Predictions of a model fitted to DFT for real and hypothetical materials:

TaCd6BiPdO12 [Fm-3m], (110) surface by ML-r2SCAN+rVV10 → ionization potential 5.07 eV
amorphous Ta67Mg25Al8 oxide by ML-r2SCAN with HSE06's shift (remark: a learned potential made the glass; this method failed a lab check) → estimated Tauc optical gap 4.83 eV
Rb4P3Ir3Se13 [No. 198] by ML-HSE → estimated energy gap 2.29 eV
monolayer Bi2Se3 supported on Pd (111) by ML-r2SCAN+rVV10 with HSE06 band edges (remark: this method failed a lab check) → Φ_Bn -0.49 eV